ML estimates for known or invented materials.

ML-HSE06+SOC run on InAs₁₋ₓPₓ (x = 0.875)/InₓGa₁₋ₓP (x = 0.5) interface, strained to Ge (110) (remark: this method failed a lab check) finished: ΔE_v (first layer relative to the second layer) = 0.3 eV
ML-HSE06+SOC run on MgS₁₋ₓSeₓ (x = 0.5625)/AlAs₁₋ₓPₓ (x = 0.125) interface, strained to Si₀.₇₅Ge₀.₂₅ (001) (remark: this method failed a lab check) finished: ΔE_v (first layer relative to the second layer) = -1.6 eV
ML-HSE06+SOC run on AlAs₁₋ₓSbₓ (x = 0.5625)/InP interface, strained to InP (110) (remark: this method failed a lab check) finished: ΔE_v (first layer relative to the second layer) = 0.5 eV
ML-HSE06+SOC run on Al0.0625Ga0.9375N/In0.375Al0.625N on Al0.4375Ga0.5625N(10−10) (remark: this method failed a lab check) finished: ΔE_v (first layer relative to the second layer) = -0.1 eV
ML-HSE06+SOC run on In₀.₂₅Ga₀.₇₅As₀.₄₃₇₅P₀.₅₆₂₅/AlₓGa₁₋ₓAs (x = 0.4375) interface, strained to GaAs (001) (remark: this method failed a lab check) finished: ΔE_v (first layer relative to the second layer) = 0.0 eV
ML-HSE06+SOC run on In0.5Ga0.5P/GaAs0.5625P0.4375 on GaAs(001) (remark: this method failed a lab check) finished: ΔE_v (first layer relative to the second layer) = -0.3 eV
ML-HSE06+SOC run on Ge/Hg₀.₁₈₇₅Mg₀.₈₁₂₅S₀.₆₈₇₅Se₀.₃₁₂₅ interface, strained to AlP₀.₆₈₇₅Sb₀.₃₁₂₅ (001) (remark: this method failed a lab check) finished: ΔE_v (first layer relative to the second layer) = 2.1 eV
ML-HSE06+SOC run on AlAs₁₋ₓSbₓ (x = 0.4375)/ZnₓMg₁₋ₓSe (x = 0.8125) interface, strained to GaAs (001) (remark: this method failed a lab check) finished: ΔE_v (first layer relative to the second layer) = 1.4 eV